Surrogate-model predictions

* θ-alumina, Pᵢ diffusion, triply positive: surrogate r2SCAN migration barrier 1.86 eV
* zircon-type hafnium silicate, interstitial cobalt atom next to an interstitial iron atom: ML-HSE06 (remark: shallow levels aren't counted) transition level above valence band (+5/+4) 1.08 eV
* bixbyite yttrium oxide, Pᵢ diffusion, net charge +5: ML-predicted r2SCAN migration barrier 2.98 eV
* wurtzite gallium nitride, potassium-for-gallium substitution next to a magnesium-for-gallium substitution: estimated HSE06 binding energy (positive if they attract) (Fermi level at mid-gap) -0.38 eV
* 2H-MoS2 (P63/mmc), C on S's site next to interstitial Cl: ML-estimated HSE06 (remark: shallow levels aren't counted) transition level above valence band (0/-1) 0.62 eV
* m-hafnium oxide, lithium-for-hafnium substitution next to a silicon-for-hafnium substitution: ML-predicted HSE06 binding energy (positive if they attract) (Li_Hf(+1) + Si_Hf(0) → Li_Hf–Si_Hf(+1)) 1.28 eV
* rutile titanium dioxide, Coᵢ diffusion, net charge 0: ML-predicted r2SCAN migration barrier 0.73 eV
* InGaZnO₄ (IGZO) (P2/m), beryllium-for-gallium substitution next to a scandium-for-gallium substitution, an ordered alloy: ML-predicted HSE06 (remark: shallow levels aren't counted) transition level above valence band (+1/0) 0.27 eV
* diamond-cubic germanium (Fd3̄m), substitutional aluminum atom next to a substitutional beryllium atom: estimated HSE06 (remark: shallow levels aren't counted) transition level below conduction band (-1/-2) 0.52 eV
* hexagonal lanthanum oxide (P3̄m1), tungsten-for-lanthanum substitution next to a zirconium-for-lanthanum substitution: estimated HSE06 (remark: shallow levels aren't counted) transition level above valence band (+2/+1) 4.2 eV
* bixbyite scandium oxide, carbon-for-oxygen substitution next to an interstitial iron atom: ML-HSE06 binding energy (positive if they attract) (C_O(-2) + Fe_i(0) → C_O–Fe_i(-2)) 0.75 eV
* 4H-silicon carbide (P6₃mc), scandium-for-carbon substitution next to a silicon-on-carbon antisite defect: ML-HSE06 (remark: shallow levels aren't counted) transition level above valence band (0/-1) 2.02 eV
* diamond cubic silicon (Fd3̄m), interstitial manganese atom next to an interstitial manganese atom: ML-HSE06 binding energy (positive if they attract) (Fermi level at the valence band's top) -0.04 eV
* zincite (zinc oxide), arsenic-for-zinc substitution next to a lithium-for-zinc substitution: ML-predicted HSE06 binding energy (positive if they attract) (As_Zn(+1) + Li_Zn(-1) → As_Zn–Li_Zn(0)) 0.63 eV
* α-quartz GeO2 (P3121), Ga on Ge's site next to interstitial vanadium (V, which isn't a vacancy): ML-estimated HSE06 (remark: shallow levels aren't counted) transition level above valence band (+1/0) 4.05 eV
* Cu2O (Pn-3m), P migration by the interstitial mechanism, cuprite, charge -1: surrogate HSE06 migration barrier 0.79 eV
* h-boron nitride, interstitial hydrogen atom next to an interstitial nickel atom: surrogate HSE06 (remark: shallow levels aren't counted) transition level above valence band (+1/0) 2.27 eV
* rhombohedral lanthanum aluminate (R3̄c), carbon-for-oxygen substitution next to a silicon-for-aluminum substitution: surrogate HSE06 (remark: shallow levels aren't counted) transition level above valence band (+7/+5) 1.61 eV
* monoclinic zirconia, magnesium-for-zirconium substitution next to a niobium-for-zirconium substitution: ML-predicted HSE06 (remark: shallow levels aren't counted) transition level above valence band (+1/-1) 1.17 eV
* sphalerite-type cadmium telluride, indium-for-cadmium substitution next to a tantalum-for-cadmium substitution: ML-estimated HSE06 binding energy (positive if they attract) (Fermi level at mid-gap) -0.19 eV
* bixbyite indium oxide, arsenic–vacancy pair moving on the oxygen sublattice, singly positive: surrogate r2SCAN migration barrier 2.21 eV
* wurtzite aluminum nitride, antimony-for-aluminum substitution next to a nitrogen-site vacancy: surrogate HSE06 binding energy (positive if they attract) (Sb_Al(0) + v_N(0) → Sb_Al–v_N(0)) 2.89 eV
* alpha-quartz silica (P3₂21), carbon-for-oxygen substitution next to an interstitial chromium atom: ML-predicted HSE06 binding energy (positive if they attract) (C_O(-1) + Cr_i(0) → C_O–Cr_i(-1)) 2.87 eV
* diamond (carbon), substitutional magnesium atom next to an interstitial potassium atom: surrogate HSE06 binding energy (positive if they attract) (Mg_C(-1) + K_i(+1) → Mg_C–K_i(0)) 2.74 eV
* ordered Hf₀.₅Zr₀.₅O₂ (Pc), lanthanum-for-zirconium substitution next to a titanium-for-zirconium substitution, an ordered alloy: ML-predicted HSE06 (remark: shallow levels aren't counted) transition level above valence band (+1/0) 0.62 eV
* 2H-WSe2 (P63/mmc), Si on Se's site next to interstitial H: ML-estimated HSE06 (remark: shallow levels aren't counted) transition level above valence band (+1/-1) 0.19 eV
* zincblende aluminum arsenide (F4̄3m), nitrogen-for-arsenic substitution next to an aluminum self-interstitial: estimated HSE06 (remark: shallow levels aren't counted) transition level above valence band (+3/+1) 0.47 eV
* rutile SnO2 (P42/mnm), Hf on Sn's site next to Sb on Sn's site: ML-predicted HSE06 binding energy (positive if they attract) (Fermi level at the conduction band's bottom) 0.07 eV
* α-tin monoxide (P4/nmm), hafnium-for-tin substitution next to a rhenium-for-tin substitution: surrogate HSE06 binding energy (positive if they attract) (Fermi level at the conduction band's bottom) 0.15 eV
* ZB gallium arsenide, selenium-for-arsenic substitution next to an interstitial manganese atom: ML-estimated HSE06 binding energy (positive if they attract) (Fermi level at the conduction band's bottom) 0.2 eV
* GaP (F-43m), Cd migration by the vacancy mechanism, zinc-blende, on Ga's site, paired with a vacancy of Ga, charge -4: surrogate r2SCAN migration barrier 2.11 eV
* β-Ga2O3 (C2/m), Lu on Ga's site next to Mg on Ga's site: estimated HSE06 binding energy (positive if they attract) (between neutral defects) 0.1 eV